| crystal | symmetry | functional | refractive index at 589 nm |
|---|---|---|---|
| Ca2TiCr8O28 | P21/c | ML-r2SCAN shifted to the HSE06 gap | 2.24 |
| Hg2I3Br | P-62c | ML-r2SCAN+rVV10 shifted to the HSE06 gap | 2.42 |